These calculated values have been blurred a little, so none is exact

Task: estimate the approximate hybrid DFT (HSE06) result for the complex formed by scandium replacing hafnium and titanium replacing hafnium in monoclinic HfO2.
Answer: (0/-) level relative to the valence band maximum 0.59 eV